Machine-learning estimates, not calculations

surrogate r²SCAN+rVV10 predicts that P42/mnm IrO2(100) on Pm-3m HfRu(111) has a work of separation (WoS) of 4.8 J m-2.

surrogate r²SCAN+rVV10 predicts that the interface between RuAl (110) and Sc$_2$Si$_2$O$_7$ (110) (remark: this method failed a lab check: a work of adhesion's change between two substrates) has an interfacial cleavage energy of 1.1 J m-2.

surrogate r²SCAN+rVV10 gives orthorhombic Y$_3$Ge$_5$ (010)/cubic BAs (111)A (remark: this method failed a lab check: work of separation) a work of separation (WoS) of 1.67 J m-2.

surrogate r²SCAN+rVV10 predicts that oP$_{10}$-CrB$_4$ (101)/tetragonal ThOSe (001) (remark: this method failed a lab check: work of separation) has a work of separation (WoS) of 1.06 J m-2.

surrogate r²SCAN+rVV10 predicts that the interface between Zn (0001) and LaPO$_4$ (001) (remark: this method failed a lab check: a work of adhesion's change between two substrates) has an interfacial cleavage energy of 0.45 J m-2.

surrogate r²SCAN+rVV10 gives L12 NbRh$_3$ (100)/cubic Rb$_2$Se (110) (remark: this method failed a lab check: work of separation) a work of separation (WoS) of 1.21 J m-2.

surrogate r²SCAN+rVV10 gives Pm-3m BaNbO3(100) on P63/mmc Re(0001) a work of separation (WoS) of 2.55 J m-2.

surrogate r²SCAN+rVV10 gives cubic MgAg (111)/hexagonal TaSi$_2$ (0001) a work of separation (WoS) of 2.46 J m-2.

surrogate r²SCAN+rVV10 gives tetragonal CoGa$_3$ (001)/orthorhombic In$_4$Se$_3$ (010) (remark: this method failed a lab check: work of separation) a work of separation (WoS) of 0.97 J m-2.

surrogate r²SCAN+rVV10 gives hexagonal AlN (10$\bar{1}$0)/orthorhombic Ca$_2$Sn (001) a work of separation (WoS) of 1.33 J m-2.

surrogate r²SCAN+rVV10 gives monoclinic Hf$_2$Te (001)/trigonal HfSe$_2$ (0001) (remark: this method failed a lab check: work of separation) a work of separation (WoS) of 0.63 J m-2.

surrogate r²SCAN+rVV10 predicts that P4/nmm ThOTe(001) on F-43m ZnTe(100) has a work of separation (WoS) of 0.47 J m-2.

surrogate r²SCAN+rVV10 gives delafossite PtCoO$_2$ (11$\bar{2}$0)/rock-salt MgO (100) (remark: this method failed a lab check: work of separation) a work of separation (WoS) of 1.07 J m-2.

surrogate r²SCAN+rVV10 predicts that orthorhombic YSi (111)/tetragonal Nb$_3$Si$_2$ (100) has a work of separation (WoS) of 2.84 J m-2.

surrogate r²SCAN+rVV10 gives P4/nmm TmOI(001) on Pbcn Rh2O3(100) a work of separation (WoS) of 0.85 J m-2.

surrogate r²SCAN+rVV10 predicts that the interface between Ba (110) and Hf-terminated HfB$_2$ (0001) (remark: this method has passed no lab check, and failed one on pairs that react) has an interfacial cleavage energy of 1.8 J m-2.